According to ML-HSE06, the (21-30) face of GaSb (space group P6$_3$mc, hexagonal) (from the bulk band edges) has a VBM depth below vacuum of 4.7 eV.
According to ML-HSE06, the (0 1 0) face of Cd$_2$PdBr$_6$ (space group P2$_1$/c, monoclinic) (from the bulk band edges) has a VBM depth below vacuum of 7.4 eV.